ML-r2SCAN+U and PBEsol+U gives YCoO3 in C2/c an electronic permittivity of 8.4.